Estimates, from a fitted model

Al$_{4}$SiC$_{3.97}$N$_{0.03}$ is known to have a room-temperature ML-estimated forbidden gap of 2.5 eV.
KPSO6 is known to have a room-temperature ML-estimated forbidden gap of 7.1 eV.
CsTmBeSe3 is known to have a room-temperature ML-estimated forbidden gap of 3.0 eV.
CaEu$_{3}$P$_{3}$O$_{13}$ is known to have a room-temperature ML-estimated forbidden gap of 2.6 eV.
NaAg$_{2}$BiS$_{3}$ is known to have a room-temperature ML-estimated forbidden gap of 1.4 eV.
KVP$_{1.6}$N$_{0.4}$Te$_{7}$ is known to have a room-temperature ML-estimated forbidden gap of 0.08 eV.
Cd(Al$_{15}$Se$_{23}$)$_{2}$ is known to have a room-temperature ML-estimated forbidden gap of 3.1 eV.
Rb3Ta2AsSe11 is known to have a room-temperature ML-estimated forbidden gap of 1.6 eV.